Machine-learning estimates, not calculations

Task: estimate the surrogate HSE06 result for a nearest-neighbor pair of a vacant Hf site and an I atom occupying an O site in monoclinic HfO2.
Answer: binding energy (positive if they attract) (between neutral defects) 8.47 eV